| Compound | Symmetry | Method | Remark | Result |
|---|---|---|---|---|
| Cs₃Sn₂H₃F₁₄ | P1 | ML-r²SCAN | - | ε_inf 2.0 |
| AlAs₀.₁₈₇₅Sb₀.₈₁₂₅–Al₀.₀₆₂₅Ga₀.₉₃₇₅Sb heterointerface on a (001) GaSb substrate | - | ML-HSE06 with spin–orbit coupling | this method failed a lab check | conduction band step from AlAs₀.₁₈₇₅Sb₀.₈₁₂₅ to Al₀.₀₆₂₅Ga₀.₉₃₇₅Sb -0.3 eV |
| ordered Cs₀.₅Rb₀.₅Al₃O₂N₂ | C222 | ML-r2SCAN+rVV10 | - | average electron effective mass 0.5 m_e |
| amorphous aluminum oxynitride (N/(N+O) = 0.05) | - | ML-r²SCAN | a learned potential made the glass | static dielectric constant 9 |